{"compound": "RbBa3FeSe2S3", "space_group": "Immm, orthorhombic", "method": "ML-HSE06", "ion-clamped dielectric constant": 4.76}
{"compound": "W4PoO15", "space_group": "P-1, triclinic", "method": "ML-HSE06, on the structure from r²SCAN+U", "ion-clamped dielectric constant": 5.33}